Learned estimates of DFT results for materials that may not exist (not calculations):

formula  functional  remark  tensile modulus [GPa]
amorphous C43Si36N21 at 3.157 g/cm³  ML-r2SCAN+rVV10  a learned potential made the glass  328
melt-quenched amorphous As₁₉Te₂₀S₆₁  ML-r2SCAN+rVV10  a learned potential made the glass  15
melt-quenched amorphous Sb₃₈Se₅₆S₆  ML-r2SCAN+rVV10  a learned potential made the glass  20
melt-quenched amorphous Sb₄Te₁₃Se₈₃  ML-r2SCAN+rVV10  a learned potential made the glass  13
melt-quenched amorphous 73CaO-27TiO₂ (mol%)  ML-r2SCAN+rVV10  a learned potential made the glass  77
melt-quenched amorphous Si₀.₈₁Al₀.₁₉O₁.₄₀₉N₀.₃₃₁  ML-r2SCAN+rVV10  a learned potential made the glass  105
melt-quenched amorphous 34.3In₂O₃-29.2ZnO-24.8SnO₂-11.7Ga₂O₃ (mol%)  ML-r2SCAN+rVV10  a learned potential made the glass  110
melt-quenched amorphous Sb₇Te₅₆Se₄S₃₃  ML-r2SCAN+rVV10  a learned potential made the glass  18